# ML estimates for possibly hypothetical materials (not calculations)

[ML-hybrid DFT (HSE06)] AgGaS2 in Pna21, No. 33, sulfur-on-gallium antisite defect (remark: further charges may be stable): (+1/0) level relative to the valence band maximum = 0.6 eV
[ML-DFT (r2SCAN)] amorphous 54Ga2O3·46Al2O3 (remark: a learned potential made the glass): E_form = -2.6 eV/atom
[ML-DFT (r2SCAN)] Zn(SH)2 in P212121, No. 19: static dielectric constant = 6.1
[ML-r²SCAN+rVV10] CsReO4 in Pbcn: shear modulus G = 7 GPa
[ML-r²SCAN+rVV10 with HSE06 band edges] W(110) on top of ZnTiO3(0001) (ilmenite type): ΦBn = 1.1 eV
[ML-r²SCAN+rVV10] Cu2TeSeS in R3m, No. 160: shear modulus G = 14 GPa
[ML-HSE06 on a learned potential's paths] LiBiSi2O6 in C2/c, Li migration by the vacancy mechanism, charge: 1, path: the easiest: migration energy ΔEm = 1.4 eV
[ML-r²SCAN+rVV10] monolayer arsenene contacted by VN(100): work of adhesion W_adh for rigid separation = 0.7 J/m^2
[ML-DFT (r2SCAN)] Rb2Pb(OH)6 in P2, No. 3: hole effective mass mh* = 8 m_e
[ML-DFT (r2SCAN)] CaHfTa5Ag3O17 in P1, No. 1: shear modulus G = 78 GPa
[ML-DFT (r2SCAN)] SbCo2B3 in P1, No. 1: shear modulus G = 88 GPa
[ML-r²SCAN+rVV10] Ge2As2S7 in Pba2, No. 32, neutral sulfur vacancy, under sulfur-rich conditions: E_f = 0.9 eV
[ML-DFT (r2SCAN)] Pa in P63/mmc, No. 194: ρ(300 K) = 13 micro-ohm cm
[ML-r²SCAN+rVV10] a-Si0.68Ca0.32O0.346N0.889 (remark: a learned potential made the glass): Young modulus = 142 GPa
[ML-r²SCAN+rVV10] monoclinic ScAl3N4(010) [wurtzite (11-20)]/orthorhombic MgGeN2(010) junction (remark: this method failed a lab check): interfacial work of separation = 4.3 J/m^2
[ML-DFT (r2SCAN)] Ca3PbS4 in P42/mnm: static dielectric constant = 33
[an ML model of a dielectric-dependent hybrid with spin–orbit coupling] interface of Sr0.5Pb0.5HfO3 with Ba0.5Pb0.5SnO3 (substrate: SrTiO3(001)) (remark: this method failed a lab check): CBM of Ba0.5Pb0.5SnO3 relative to Sr0.5Pb0.5HfO3 = -1.6 eV
[an ML model of the study of adsorption in HSE06 (starting from r²SCAN's structures)] Cr5B6 in Cmmm, (131) surface: HSE06-calculated chlorine adsorption energy ΔE_Cl = -1.2 eV
[ML-r²SCAN+rVV10] Ba6RhSe2I3 in C2/m: predicted bandgap = 0.0 eV
[ML-DFT (r2SCAN)] amorphous HfO2 with a NiTa metal gate (remark: a learned potential made the glass): work of adhesion Wad for rigid separation = 3.0 J/m^2
[ML-r²SCAN with HSE06's shift] a-Si0.9Zr0.1O0.938N0.708 (remark: a learned potential made the glass; this method failed a lab check): predicted E_Tauc = 4.0 eV
[ML-HSE06 on a learned potential's paths] Cs2Ge4O7 in P-3m1, No. 164, germanium diffusion via vacancies, ion charge: 2, path: the easiest: migration energy ΔEm = 1.6 eV
[ML-DFT (r2SCAN)] Sc3SiGa in Pm-3m, No. 221: incompressibility = 82 GPa
[ML-DFT (r2SCAN)] Sc2Mg3Al in Cmmm, No. 65: heat of formation = -0.1 eV/atom